Estimates for ideal, clean interfaces

Pm3̄m LaB₆ (111)/P3̄m1 Ta₂C (011̄1) was studied in ML-estimated r²SCAN+rVV10, where its work of separation equals 2.42 J/m².
Fm3̄m SrF₂ (111)/P3̄m1 SrZn₂P₂ (0001) was studied in ML-estimated r²SCAN+rVV10, where its work of separation equals 0.91 J/m².
P212121 ZnO2H2(001) on C2/c ZnSiO3(100) was studied in ML-estimated r²SCAN+rVV10, where its work of separation equals 1.49 J/m².
R3̄c NaNO₃ (0001)/R3̄c TeO₃ (0001) was studied in ML-estimated r²SCAN+rVV10, where its work of separation equals 0.61 J/m².
P6₃/mmc Ta₂AlC (0001)/Fd3̄m LuIr₂ (111) was studied in ML-estimated r²SCAN+rVV10, where its work of separation equals 5.97 J/m².
R-3 SbI3(01-12) on P4/mmm Ca3BN3(110) was studied in ML-estimated r²SCAN+rVV10, where its work of separation equals 0.48 J/m².
P6₃mc MoN (101̄0)/P6̄m2 WN (101̄2) was studied in ML-estimated r²SCAN+rVV10, where its work of separation equals 4.58 J/m².
R32 Ni₃Se₂ (011̄2)/I4̄2d MgSiAs₂ (101) was studied in ML-estimated r²SCAN+rVV10 (remark: this method failed a lab check: work of separation), where its work of separation equals 1.04 J/m².
Within ML-estimated r²SCAN+rVV10, Pnnm Pd₂B (101)/Im3̄m Ta (100) is found to have a work of separation of 4.69 J/m².
Fm-3m Ac(111) on I41/amd ScVO4(101) was studied in ML-estimated r²SCAN+rVV10 (remark: this method failed a lab check: work of separation), where its work of separation equals 1.9 J/m².
Within ML-estimated r²SCAN+rVV10, P2₁3 RhSi (110)/Im3̄m Na (110) is found to have a work of separation of 1.53 J/m².
Within ML-estimated r²SCAN+rVV10, Imm2 Cu₂SnTe₃ (010)/P6₃/mmc Ta₄AlC₃ (0001) is found to have a work of separation of 2.29 J/m².
Pm3̄m ZrRu (100)/Fm3̄m DyH₂ (111) was studied in ML-estimated r²SCAN+rVV10, where its work of separation equals 3.09 J/m².
P4/nmm HfSiS (001)/P6₃/mmc Ta₂GaC (0001) was studied in ML-estimated r²SCAN+rVV10, where its work of separation equals 2.39 J/m².
Within ML-estimated r²SCAN+rVV10, P63/mmc Be(0001) on P6/mmm NbB2(10-11) is found to have a work of separation of 2.79 J/m².
P6₃/mmc VP (101̄0)/P3̄m1 HfS₂ (0001) was studied in ML-estimated r²SCAN+rVV10 (remark: this method failed a lab check: work of separation), where its work of separation equals 0.32 J/m².
I4̄ ZnGa₂Te₄ (100)/I4̄2d CdGeAs₂ (100) was studied in ML-estimated r²SCAN+rVV10, where its work of separation equals 1.24 J/m².
R3̄m PdCoO₂ (0001)/Pm3̄m LaZn (100) was studied in ML-estimated r²SCAN+rVV10, where its work of separation equals 5.29 J/m².
Within ML-estimated r²SCAN+rVV10, the Nb₂O₅ (110)/Ir (001) interface (remark: this method failed a lab check: a work of adhesion's change between two substrates) is found to have a work of separation of 1.39 J/m².
Within ML-estimated r²SCAN+rVV10, the MoB₂ (101̄4)/Pt (001) interface (remark: this method has passed no lab check, and failed one on pairs that react) is found to have a work of separation of 4.39 J/m².
Within ML-estimated r²SCAN+rVV10, Pm3̄m ScRh₃ (100)/Pnma SrNbO₃ (100) is found to have a work of separation of 3.31 J/m².
P4₂/mnm IrO₂ (100)/P6₃/mmc Ru (101̄0) was studied in ML-estimated r²SCAN+rVV10, where its work of separation equals 3.44 J/m².
Within ML-estimated r²SCAN+rVV10, Pbam Ca2SnO4(010) on Fm-3m BaO(100) is found to have a work of separation of 1.18 J/m².
Within ML-estimated r²SCAN+rVV10, Im-3m K(110) on Im-3m V(110) is found to have a work of separation of 0.95 J/m².